Estimates, from a fitted model

Columns: ML-estimated energy gap [eV]; ML-estimated Hill shear modulus [GPa]; ML-estimated formation enthalpy [eV/atom]
Ca0.9Mg0.1GeTiO5 3.6 55 -2.9
orthorhombic CaFe2.75Nb0.25O5 (Cmcm, #63) 1.0 61 -2.1
FeInCr2S6 1.0 35 -0.78
InAgCl4 3.9 6.8 -1.1
K2Mo2Pb3W2O16 3.7 20 -2.0
Cu2GeSe2.2S0.8 1.1 26 -0.31
BaLa2Se4 2.2 27 -2.3
orthorhombic PtSeS (Pbca, #61) 0.79 32 -0.37
rhombohedral Ba2NCl (R-3m, #166) 2.0 20 -1.6
BaAl1.2In0.8SnSe6 2.1 17 -1.1
La2Ga0.33Sb0.9Cr0.1S5 1.6 25 -1.7
La(AlSe2)3 2.6 22 -1.4
Li0.9Na0.1GaSi2Se6 2.9 16 -0.79
Rb0.8K0.2F 9.9 14 -2.9
CsLaMgSe3 3.1 13 -1.8
Nd2ZrO5 4.7 67 -3.8
Mn2SbN3 (P63mc) 1.4 60 -0.16
cubic CsSn0.9Ge0.1Br3 (Pm-3m, #221) 1.8 9 -1.4
Zr0.07Mg0.93As 1.3 30 -0.65
KInO2 3.8 53 -1.9
Cs2SnS3 3.0 6.7 -1.2
Cr3SbS6 1.0 37 -0.74
Ga2Se1.1Te1.9 1.3 19 -0.61
NbAsBr10 2.0 5.6 -0.65